Neural-network predictions for real and hypothetical materials (not first-principles results).

In₇Sb₂₄AsS₄₈ (space group Cm); ML-r2SCAN+rVV10; formation energy per atom -0.4 eV atom⁻¹
Lu/AlN(10-10); ML-r²SCAN; interfacial energy 0.2 J/m²
Pt(001) on MgCO3(10−14) (calcite structure); ML-r2SCAN+rVV10 with HSE06 band edges; E_c − E_F at the interface 3.6 eV
Sb(0001) contact to single-layer WSSe (S side down); ML-r2SCAN+rVV10 with HSE06 band edges (remark: this method failed a lab check); E_c − E_F at the interface 0.3 eV
K4Hf3ZrTl4Cl24 (space group P21); ML-r2SCAN+rVV10; bulk modulus 15 GPa
Ga₀.₈₁₂₅In₀.₁₈₇₅P/In₀.₀₆₂₅Al₀.₈₁₂₅Ga₀.₁₂₅As₀.₄₃₇₅P₀.₅₆₂₅ interface on In₀.₈₁Al₀.₁₉As(001); ML-HSE06 with spin–orbit coupling (remark: this method failed a lab check); E_v(first layer) - E_v(second layer) 0.3 eV
orthorhombic BaPdS₂(110) with a rhombohedral GeTe(11-20) overlayer; ML-r2SCAN+rVV10 with HSE06 band edges; E_v(film) - E_v(substrate) 0.7 eV
amorphous Ta₀.₇₉Ti₀.₂₁O₁.₉₆N₀.₂₉; ML-r²SCAN (remark: a learned potential made the glass); formation energy per atom -2.5 eV atom⁻¹